Estimated by a model fitted to DFT

ML-predicted HSE06 hybrid DFT run on baddeleyite-type HfO2, K(i)-C(O) complex finished: binding energy (positive if they attract) (C_O(+3) + K_i(+1) → C_O–K_i(+4)) = -0.4 eV
ML-estimated HSE06 hybrid DFT run on C (Fd-3m, #227), Ni(i)-Ba(C) complex finished: binding energy (positive if they attract) (Ba_C(-2) + Ni_i(0) → Ba_C–Ni_i(-2)) = 1.8 eV
ML-estimated HSE06 hybrid DFT run on diamond-cubic Ge (Fd-3m), interstitial K next to interstitial N (remark: shallow levels aren't counted) finished: transition level above valence band (+2/+1) = 0.02 eV
estimated HSE06 hybrid DFT run on wurtzite BeO, migration of the Zr interstitial, q=+2 finished: migration barrier = 1.72 eV
estimated r2SCAN meta-GGA run on bulk 2H-WSe2, migration of the vanadium interstitial, q=+1 finished: migration barrier = 1.27 eV
ML-HSE06 hybrid DFT run on HfZrO4 (Pc), Ge on Hf's site next to Zn on Hf's site, an ordered alloy finished: binding energy (positive if they attract) (Ge_Hf(+1) + Zn_Hf(0) → Ge_Hf–Zn_Hf(+1)) = 0.68 eV
ML-predicted HSE06 hybrid DFT run on 4H-SiC, Ge(C)-Al(Si) complex finished: binding energy (positive if they attract) (Al_Si(-1) + Ge_C(0) → Al_Si–Ge_C(-1)) = -0.26 eV
surrogate HSE06 hybrid DFT run on hexagonal La2O3 (P-3m1, #164), Na(La)-N(O) complex (remark: shallow levels aren't counted) finished: transition level above valence band (+3/+2) = 1.61 eV
surrogate HSE06 hybrid DFT run on monoclinic ZrO2 (P21/c, #14), N(i)-B(Zr) complex (remark: shallow levels aren't counted) finished: transition level above valence band (-2/-3) = 3.95 eV
ML-estimated HSE06 hybrid DFT run on beta-Ga2O3 (C2/m, #12), La(Ga)-Be(Ga) complex (remark: shallow levels aren't counted) finished: transition level above valence band (0/-1) = 1.41 eV
estimated HSE06 hybrid DFT run on rutile GeO2 (P42/mnm, #136), Sn(Ge)-Ni(Ge) complex finished: binding energy (positive if they attract) (Ni_Ge(0) + Sn_Ge(0) → Ni_Ge–Sn_Ge(0)) = 0.08 eV
ML-predicted HSE06 hybrid DFT run on C-type Y2O3, F(i)-Ta(Y) complex finished: binding energy (positive if they attract) (between neutral defects) = 4.15 eV